Machine-learning estimates, not calculations

compound & symmetry & case & functional & result \\
\hline
alpha-Al$_2$O$_3$ & R$\bar{3}$c & Ge$_\text{Al}$-Sn$_\text{Al}$ associate & ML-predicted HSE & E$_{bind}$ for E$_F$ = E$_v$ + E$_g$/2 (energy released on pairing) -0.45 eV \\
diamond cubic Si & - & Pd$_\text{Si}$-Ni$_\text{i}$ associate & estimated HSE & E$_{bind}$ for Pd$_\text{Si}^{-}$ + Ni$_\text{i}^{0}$ ⇌ (Pd$_\text{Si}$-Ni$_\text{i}$)$^{-}$ (energy released on pairing) 0.53 eV \\
α-Ge & - & Te$_\text{Ge}$-Be$_\text{i}$ associate & ML-estimated HSE & E$_{bind}$ for neutral defects (energy released on pairing) 0.56 eV \\
InGaZnO$_4$ & P2/m & Be$_\text{In}$-Hf$_\text{In}$ associate, ordered alloy structure & estimated HSE & E$_{bind}$ for E$_F$ = E$_v$ + E$_g$/2 (energy released on pairing) 0.5 eV \\
wurtzite GaN & P6$_3$mc & Mg$_\text{Ga}$-Si$_\text{N}$ associate & ML-predicted HSE & E$_{bind}$ for Mg$_\text{Ga}^{-}$ + Si$_\text{N}^{3+}$ ⇌ (Mg$_\text{Ga}$-Si$_\text{N}$)$^{2+}$ (energy released on pairing) 2.19 eV \\
h-BN & P6$_3$/mmc & Se$_\text{N}$-Co$_\text{i}$ associate & estimated HSE & E$_{bind}$ for Se$_\text{N}^{+}$ + Co$_\text{i}^{+}$ ⇌ (Se$_\text{N}$-Co$_\text{i}$)$^{2+}$ (energy released on pairing) -1.14 eV \\
monoclinic HfO$_2$ & P2$_1$/c & Ca$_\text{Hf}$-Mn$_\text{Hf}$ associate & estimated HSE & E$_{bind}$ for neutral defects (energy released on pairing) 0.83 eV \\
beta-Si3N4 & P63/m & Ag on Si's site next to a vacancy of Si & surrogate HSE & E$_{bind}$ for neutral defects (energy released on pairing) 2.45 eV \\
β-Ga2O3 & C2/m & Hf on Ga's site next to Mo on Ga's site & ML-predicted HSE & E$_{bind}$ for neutral defects (energy released on pairing) 0.07 eV \\
HfSiO4 & I41/amd & B on Si's site next to Ni on Hf's site & surrogate HSE & E$_{bind}$ for B$_\text{Si}^{+}$ + Ni$_\text{Hf}^{0}$ ⇌ (B$_\text{Si}$-Ni$_\text{Hf}$)$^{+}$ (energy released on pairing) 1.02 eV \\
anatase (TiO$_2$) & - & Co$_\text{i}$-Cu$_\text{i}$ associate & surrogate HSE & E$_{bind}$ for n-type limit, E$_F$ = E$_c$ (energy released on pairing) 0.08 eV \\
4H-SiC & P63mc & Sc on Si's site next to interstitial O & estimated HSE & E$_{bind}$ for E$_F$ = E$_v$ + E$_g$/2 (energy released on pairing) 0.73 eV \\
zinc-blende GaP & F$\bar{4}$3m & Y$_\text{Ga}$-Fe$_\text{i}$ associate & estimated HSE & E$_{bind}$ for E$_F$ = E$_v$ + E$_g$/2 (energy released on pairing) 0.18 eV \\
low quartz (SiO$_2$) & - & V$_\text{Si}$-Fe$_\text{i}$ associate & ML-predicted HSE & E$_{bind}$ for V$_\text{Si}^{2-}$ + Fe$_\text{i}^{+}$ ⇌ (V$_\text{Si}$-Fe$_\text{i}$)$^{-}$ (energy released on pairing) 5.77 eV \\
bixbyite In$_2$O$_3$ & Ia$\bar{3}$ & Na$_\text{In}$-Zn$_\text{In}$ associate & estimated HSE & E$_{bind}$ for Na$_\text{In}^{-}$ + Zn$_\text{In}^{-}$ ⇌ (Na$_\text{In}$-Zn$_\text{In}$)$^{2-}$ (energy released on pairing) 0.26 eV \\
zinc-blende GaAs & F$\bar{4}$3m & Ga$_\text{As}$-La$_\text{Ga}$ associate & surrogate HSE & E$_{bind}$ for Ga$_\text{As}^{+}$ + La$_\text{Ga}^{0}$ ⇌ (Ga$_\text{As}$-La$_\text{Ga}$)$^{+}$ (energy released on pairing) 0.48 eV \\
rutile GeO$_2$ & P4$_2$/mnm & As$_\text{Ge}$-Li$_\text{i}$ associate & ML-predicted HSE & E$_{bind}$ for As$_\text{Ge}^{+}$ + Li$_\text{i}^{+}$ ⇌ (As$_\text{Ge}$-Li$_\text{i}$)$^{2+}$ (energy released on pairing) -0.31 eV \\
wurtzite AlN & - & Cl$_\text{N}$-Ti$_\text{Al}$ associate & surrogate HSE & E$_{bind}$ for Cl$_\text{N}^{2+}$ + Ti$_\text{Al}^{0}$ ⇌ (Cl$_\text{N}$-Ti$_\text{Al}$)$^{2+}$ (energy released on pairing) 0.51 eV \\
monoclinic ZrO2 & P21/c & Ca on Zr's site next to Cu on Zr's site & ML-estimated HSE & E$_{bind}$ for Ca$_\text{Zr}^{0}$ + Cu$_\text{Zr}^{0}$ ⇌ (Ca$_\text{Zr}$-Cu$_\text{Zr}$)$^{0}$ (energy released on pairing) 1.13 eV \\
CuAu-I ordered InGaAs$_2$ & P$\bar{4}$m2 & Fe$_\text{In}$-La$_\text{In}$ associate, ordered alloy structure & ML-estimated HSE & E$_{bind}$ for Fe$_\text{In}^{-}$ + La$_\text{In}^{0}$ ⇌ (Fe$_\text{In}$-La$_\text{In}$)$^{-}$ (energy released on pairing) 0.1 eV \\
zircon-type ZrSiO$_4$ & - & Na$_\text{Zr}$-V$_\text{O}$ associate & estimated HSE & E$_{bind}$ for Na$_\text{Zr}^{3-}$ + V$_\text{O}^{2+}$ ⇌ (Na$_\text{Zr}$-V$_\text{O}$)$^{-}$ (energy released on pairing) 2.7 eV \\
α-CaF$_2$ & - & Cl$_\text{F}$-O$_\text{F}$ associate & surrogate HSE & E$_{bind}$ for Cl$_\text{F}^{0}$ + O$_\text{F}^{-}$ ⇌ (Cl$_\text{F}$-O$_\text{F}$)$^{-}$ (energy released on pairing) 0.42 eV \\
wurtzite ZnO & - & Ca$_\text{Zn}$-Cd$_\text{Zn}$ associate & estimated HSE & E$_{bind}$ for Ca$_\text{Zn}^{0}$ + Cd$_\text{Zn}^{+}$ ⇌ (Ca$_\text{Zn}$-Cd$_\text{Zn}$)$^{+}$ (energy released on pairing) 0.05 eV \\